Estimated by a model fitted to DFT

{"compound": "R-3c Cr2O3(01-12) on F-43m CuI(110)", "method": "estimated r2SCAN+rVV10", "work of separation [J m⁻²]": 0.45}
{"compound": "Ir(001)/V-terminated V3Si(001) interface", "method": "estimated r2SCAN+rVV10", "remark": "this method has passed no lab check, and failed one on pairs that react", "work of separation [J m⁻²]": 5.9}
{"compound": "film of MgAu(110) on CuAlSe2(101)", "method": "estimated r2SCAN+rVV10", "remark": "this method failed a lab check: work of separation", "work of separation [J m⁻²]": 0.89}
{"compound": "film of LuMg(110) on Y3Ge5(010)", "method": "estimated r2SCAN+rVV10", "work of separation [J m⁻²]": 2.09}
{"compound": "film of PbTe(100) on ZnAs(100)", "method": "estimated r2SCAN+rVV10", "work of separation [J m⁻²]": 0.44}
{"compound": "Pm-3m LaMg(100) on R-3m CaCN2(01-12)", "method": "estimated r2SCAN+rVV10", "remark": "this method failed a lab check: work of separation", "work of separation [J m⁻²]": 0.69}
{"compound": "Fd-3m MgIn2S4(100) on Ibam SiS2(010)", "method": "estimated r2SCAN+rVV10", "work of separation [J m⁻²]": 0.2}
{"compound": "Pnma HfSi(210) on P6/mmm CoSn(10-10)", "method": "estimated r2SCAN+rVV10", "work of separation [J m⁻²]": 2.78}
{"compound": "film of Ir(110) on SnNb2O6(11-1)", "method": "estimated r2SCAN+rVV10", "remark": "this method failed a lab check: work of separation", "work of separation [J m⁻²]": 1.71}
{"compound": "W(110)/Ga-terminated Ti2GaC(0001) interface", "method": "estimated r2SCAN+rVV10", "remark": "this method has passed no lab check, and failed one on pairs that react", "work of separation [J m⁻²]": 4.51}
{"compound": "Pm-3m TiIr3(111) on P6422 TaSi2(0001)", "method": "estimated r2SCAN+rVV10", "work of separation [J m⁻²]": 5.58}
{"compound": "film of BaI2(001) on cubic C(111)", "method": "estimated r2SCAN+rVV10", "work of separation [J m⁻²]": 0.55}
{"compound": "film of TiPtGe(110) on MnF2(100)", "method": "estimated r2SCAN+rVV10", "work of separation [J m⁻²]": 1.3}
{"compound": "film of CuSe2(101) on In4Te3(010)", "method": "estimated r2SCAN+rVV10", "remark": "this method failed a lab check: work of separation", "work of separation [J m⁻²]": 0.33}
{"compound": "Pnma Ru4Si3(010) on Pnma SrCO3(001)", "method": "estimated r2SCAN+rVV10", "remark": "this method failed a lab check: work of separation", "work of separation [J m⁻²]": 0.52}
{"compound": "I41md TaP(001) on Fm-3m ScSe(100)", "method": "estimated r2SCAN+rVV10", "work of separation [J m⁻²]": 2.11}
{"compound": "film of FePt(101) on Zr(10-10)", "method": "estimated r2SCAN+rVV10", "work of separation [J m⁻²]": 4.15}
{"compound": "film of Ir(110) on YPt2(110)", "method": "estimated r2SCAN+rVV10", "work of separation [J m⁻²]": 5.02}
{"compound": "film of Ni3S2(10-11) on BaAgP(10-10)", "method": "estimated r2SCAN+rVV10", "remark": "this method failed a lab check: work of separation", "work of separation [J m⁻²]": 0.68}
{"compound": "Ag(001)/B-terminated TaB2(0001) interface", "method": "estimated r2SCAN+rVV10", "remark": "this method has passed no lab check, and failed one on pairs that react", "work of separation [J m⁻²]": 2.23}
{"compound": "C2/m NbSb2(10-1) on Pm-3m FeRh(110)", "method": "estimated r2SCAN+rVV10", "work of separation [J m⁻²]": 2.21}
{"compound": "P63/mcm Ta5N6(0001) on P4/mmm FePd(101)", "method": "estimated r2SCAN+rVV10", "work of separation [J m⁻²]": 2.77}
{"compound": "film of TaB2(0001) on NdZn(110)", "method": "estimated r2SCAN+rVV10", "work of separation [J m⁻²]": 3.43}
{"compound": "film of YPt3(100) on TaMoN(001)", "method": "estimated r2SCAN+rVV10", "work of separation [J m⁻²]": 2.69}